Machine-learning estimates, not calculations

When Pm-3m LuMg(110) on Pnma Sr2Si(010) is calculated with ML-estimated r2SCAN+rVV10 (remark: this method failed a lab check: work of separation), the work of separation W_sep is 1.47 J/m^2.
We ran ML-estimated r2SCAN+rVV10 on the ZrGe(010)/Ag₂BaSnS₄(010) interface (remark: this method failed a lab check: work of separation) and found that its work of separation W_sep is 1.49 J/m^2.
We ran ML-estimated r2SCAN+rVV10 on the TiW(110) [bcc (110)]/Mo₂C(101) interface and found that its work of separation W_sep is 4.93 J/m^2.
When P21/m Ta2Se3(10-1) on P2/c ScNbO4(010) is calculated with ML-estimated r2SCAN+rVV10 (remark: this method failed a lab check: work of separation), the work of separation W_sep is 0.34 J/m^2.
When the Ir(110)/Ru₅Si₃(110) interface is calculated with ML-estimated r2SCAN+rVV10, the work of separation W_sep is 5.82 J/m^2.
We ran ML-estimated r2SCAN+rVV10 on R-3c Zr3O(11-23) on Fm-3m Ag(111) and found that its work of separation W_sep is 2.73 J/m^2.
We ran ML-estimated r2SCAN+rVV10 on the RuAl(100)/Pd(100) interface and found that its work of separation W_sep is 4.46 J/m^2.
When the CuAl₂(211)/Al(111) interface is calculated with ML-estimated r2SCAN+rVV10, the work of separation W_sep is 2.18 J/m^2.
We ran ML-estimated r2SCAN+rVV10 on P-3m1 NiTe2(0001) on P-3m1 BaMg2P2(0001) (remark: this method failed a lab check: work of separation) and found that its work of separation W_sep is 0.58 J/m^2.
We ran ML-estimated r2SCAN+rVV10 on Fm-3m TiC(100) on Pa-3 MgSe2(100) (remark: this method failed a lab check: work of separation) and found that its work of separation W_sep is 0.6 J/m^2.
When the Zr₅Si₃(101̄0)/ilmenite-type CaSnO₃(101̄4) interface is calculated with ML-estimated r2SCAN+rVV10 (remark: this method failed a lab check: work of separation), the work of separation W_sep is 3.27 J/m^2.
When P6222 NbGe2(10-10) on Fm-3m Pb(100) is calculated with ML-estimated r2SCAN+rVV10, the work of separation W_sep is 1.49 J/m^2.